Estimated by a model fitted to DFT

Q: What does surrogate r²SCAN+rVV10 give for I4/mmm Pt2Si(112) on P63/mmc Ru(0001)?
A: The work of separation is 3.9 J/m².

Task: estimate the surrogate r²SCAN+rVV10 result for Nb4N5 (100) [I4/m] grown on Mo (110) [Im-3m].
Answer: work of separation 3.2 J/m²

Task: estimate the surrogate r²SCAN+rVV10 result for Nb (110) [Im-3m] grown on WSi2 (101) [I4/mmm].
Answer: work of separation 4.3 J/m²

Q: What does surrogate r²SCAN+rVV10 give for the Li (110)/Ca-terminated CaSnO3 (010) (orthorhombic perovskite structure) interface (remark: this method failed a lab check: a work of adhesion's change between two substrates)?
A: The work of separation is 1.1 J/m².

Q: What does surrogate r²SCAN+rVV10 give for the Ba (110)/TiO2 (101) (rutile structure) interface (remark: this method failed a lab check: a work of adhesion's change between two substrates)?
A: The work of separation is 1.7 J/m².

Task: estimate the surrogate r²SCAN+rVV10 result for ThNi2 (10-11) [P6/mmm] grown on Cu3Al (021) [Pmmn].
Answer: work of separation 2.9 J/m²

Task: estimate the surrogate r²SCAN+rVV10 result for Ni3Ge (100) [Pm-3m] grown on CaO2 (001) [I4/mmm] (remark: this method failed a lab check: work of separation).
Answer: work of separation 4.2 J/m²

Task: estimate the surrogate r²SCAN+rVV10 result for TaP (001) [I41md] grown on PtO2 (010) [Pnnm] (remark: this method failed a lab check: work of separation).
Answer: work of separation 5.6 J/m²

Q: What does surrogate r²SCAN+rVV10 give for the Pb (001)/Li2O (110) (antifluorite structure) interface (remark: this method failed a lab check: a work of adhesion's change between two substrates)?
A: The work of separation is 0.5 J/m².

Task: estimate the surrogate r²SCAN+rVV10 result for Ta5Si3 (110) [I4/mcm] grown on FeRh (110) [Pm-3m].
Answer: work of separation 4.2 J/m²

Task: estimate the surrogate r²SCAN+rVV10 result for P-3m1 Co2AlSi2(11-20) on Pm-3m Na3OCl(100) (remark: this method failed a lab check: work of separation).
Answer: work of separation 1.4 J/m²

Task: estimate the surrogate r²SCAN+rVV10 result for Ti3Al (10-10) [P63/mmc] grown on TaAs (001) [I41md].
Answer: work of separation 4.6 J/m²

Task: estimate the surrogate r²SCAN+rVV10 result for TaSi2 (10-10) [P6422] grown on LaSb (100) [Fm-3m].
Answer: work of separation 1.8 J/m²

Q: What does surrogate r²SCAN+rVV10 give for CoSi2 (111) [Fm-3m] grown on LiO (10-10) [P63/mmc] (remark: this method failed a lab check: work of separation)?
A: The work of separation is 0.7 J/m².

Task: estimate the surrogate r²SCAN+rVV10 result for TiSe (10-10) [P63/mmc] grown on NiSi (011) [Pnma].
Answer: work of separation 1.5 J/m²

Q: What does surrogate r²SCAN+rVV10 give for CoGa (110) [Pm-3m] grown on LiGa (100) [Fd-3m]?
A: The work of separation is 2 J/m².

Task: estimate the surrogate r²SCAN+rVV10 result for Y4C5 (010) [Pbam] grown on YGa2 (0001) [P6/mmm].
Answer: work of separation 2.7 J/m²

Q: What does surrogate r²SCAN+rVV10 give for YSi (010) [Cmcm] grown on MgI2 (01-11) [P-3m1] (remark: this method failed a lab check: work of separation)?
A: The work of separation is 0.8 J/m².

Q: What does surrogate r²SCAN+rVV10 give for TbHg (110) [Pm-3m] grown on Mg3P2O8 (011) [P21/c] (remark: this method failed a lab check: work of separation)?
A: The work of separation is 1.1 J/m².

Task: estimate the surrogate r²SCAN+rVV10 result for R-3c TeO3(11-20) on P42/nmc HfO2(100).
Answer: work of separation 1.8 J/m²

Task: estimate the surrogate r²SCAN+rVV10 result for SrNbO3 (010) [Pnma] grown on CoAsS (100) [Pca21] (remark: this method failed a lab check: work of separation).
Answer: work of separation 2.1 J/m²

Task: estimate the surrogate r²SCAN+rVV10 result for Ti5Si3 (10-10) [P63/mcm] grown on IrF3 (10-14) [R-3c] (remark: this method failed a lab check: work of separation).
Answer: work of separation 5.3 J/m²

Q: What does surrogate r²SCAN+rVV10 give for MnIr (112) [P4/mmm] grown on Pt2Si (101) [I4/mmm]?
A: The work of separation is 3.4 J/m².

Task: estimate the surrogate r²SCAN+rVV10 result for the K (110)/ZrO2 (100) (polar orthorhombic hafnia structure) interface (remark: this method failed a lab check: a work of adhesion's change between two substrates).
Answer: work of separation 0.8 J/m²